orthorhombic ZrCdCa2As2 (space group Ibam) was studied in ML-r2SCAN+rVV10, where its Debye temperature ΘD based on the mean phonon frequency ⟨ω⟩ equals 273 K.
Within ML-r2SCAN+U, rhombohedral Al2RbKCs4F12 (space group R-3m) is found to have a Debye temperature ΘD based on the mean phonon frequency ⟨ω⟩ of 452 K.
triclinic SrSc2P4O14 (space group P-1) was studied in ML-DFT-r2SCAN, where its Debye temperature ΘD based on the mean phonon frequency ⟨ω⟩ equals 963 K.
Within ML-r2SCAN+rVV10, tetragonal RaBeCu2Te4 (space group I-4) is found to have a Debye temperature ΘD based on the mean phonon frequency ⟨ω⟩ of 267 K.